Machine-learning estimates, not calculations

1. R-3m Bi(01-12) on Fm-3m LaS(100): ML-predicted r²SCAN+rVV10 W_sep 1.21 J/m2
2. Hf₃Ge₂ (100) grown on ZnCO₃ (101̄4): ML-predicted r²SCAN+rVV10 (remark: this method failed a lab check: work of separation) W_sep 1.47 J/m2
3. ZrTe (101̄0) grown on LaCuOS (001): ML-predicted r²SCAN+rVV10 (remark: this method failed a lab check: work of separation) W_sep 1.14 J/m2
4. K₂PtCl₆ (110) grown on tetragonal BaTiO₃ (110): ML-predicted r²SCAN+rVV10 W_sep 0.38 J/m2
5. Pm-3m LaPd3(100) on P63/mmc MoSe2(0001): ML-predicted r²SCAN+rVV10 (remark: this method failed a lab check: work of separation) W_sep 1.06 J/m2
6. Ti₅Te₄ (110) grown on tetragonal MoO₂ (100): ML-predicted r²SCAN+rVV10 W_sep 1.12 J/m2
7. Cd (0001) on a Si-terminated V₃Si (111) (A15 type) substrate: ML-predicted r²SCAN+rVV10 (remark: this method has passed no lab check, and failed one on pairs that react) W_sep 1.79 J/m2
8. Ti₃InN (100) grown on Y₃Ge₅ (001): ML-predicted r²SCAN+rVV10 W_sep 3.79 J/m2